Machine-learning estimates, not calculations

Q: What does estimated r2SCAN+rVV10 give for the P-3m1 Ta2C(0001)/P63/mmc Cd(10-10) interface?
A: The work of separation per unit area is 3.3 J m-2.

Task: estimate the estimated r2SCAN+rVV10 result for Na2O(110) covered by Cu(001) (remark: this method failed a lab check: a work of adhesion's change between two substrates).
Answer: interface separation energy 1.1 J m-2

Q: What does estimated r2SCAN+rVV10 give for the P6/mmm CoSn(10-10)/R-3m B6O(01-12) interface (remark: this method failed a lab check: work of separation)?
A: The work of separation per unit area is 2.8 J m-2.

Task: estimate the estimated r2SCAN+rVV10 result for the I4/mmm WSi2(110)/P21/c Ba2Bi2O5(10-1) interface (remark: this method failed a lab check: work of separation).
Answer: work of separation per unit area 1.3 J m-2

Task: estimate the estimated r2SCAN+rVV10 result for the I-42d ZnCN2(100)/I4mm Pb2ZrTiO6(100) [perovskite (110)] interface.
Answer: work of separation per unit area 1 J m-2

Task: estimate the estimated r2SCAN+rVV10 result for Cu(001) on Al2SiO5(001) (andalusite structure) (remark: this method failed a lab check: a work of adhesion's change between two substrates).
Answer: interface separation energy 0.8 J m-2

Task: estimate the estimated r2SCAN+rVV10 result for the P6/mmm MgB2(0001)/Pnma BaI2(100) interface (remark: this method failed a lab check: work of separation).
Answer: work of separation per unit area 0.5 J m-2

Q: What does estimated r2SCAN+rVV10 give for the Fm-3m Co(100)/Cmc21 Bi2GeO5(110) interface (remark: this method failed a lab check: work of separation)?
A: The work of separation per unit area is 1 J m-2.

Q: What does estimated r2SCAN+rVV10 give for the Fm-3m Pt(110)/Pm-3m PrMg(100) interface?
A: The work of separation per unit area is 4.9 J m-2.

Task: estimate the estimated r2SCAN+rVV10 result for the C2/m TiO(201)/P63/mmc Ti2GaN(0001) interface.
Answer: work of separation per unit area 3.1 J m-2

Task: estimate the estimated r2SCAN+rVV10 result for the Pnma NiSi(001)/Fm-3m Rb2O(100) interface (remark: this method failed a lab check: work of separation).
Answer: work of separation per unit area 0.7 J m-2

Q: What does estimated r2SCAN+rVV10 give for P-3m1 CaZn2P2(10-11) on R-3 BaSnF6(11-20)?
A: The work of separation per unit area is 0.4 J m-2.